To the reader: each result here is what a machine-learned model estimates the named functional would give, not a calculation or measurement. Some random noise has been added.

For the nearest-neighbour pair of the Pt-on-Si substitution and one Br atom in place of a host O atom in hafnon, HfSiO4 (remark: all defects neutral), the pairwise binding energy at the ML-estimated HSE06 level of theory is 6.8 eV.
For the neutral binding energy (referenced to the two isolated neutral defects, positive if pairing is favoured) of the C_O substitutional defect directly beside Se occupying one O site in α-Al2O3, ML-estimated HSE06 yields 1.83 eV.
In the ML-estimated HSE06 description of F substituting for O as a nearest neighbour of substitutional Mg on the Hf site in hafnon, HfSiO4, the defect-pair binding energy (all species neutral, positive for attraction) is 6.60 eV.
Entry for a vacancy with two C on neighbouring lattice sites in Si (Fd-3m) after capturing the Ti_i defect: ML-estimated HSE06 incremental binding energy (separate cluster and interstitial minus the combined complex, all neutral) = about 4.20 eV.
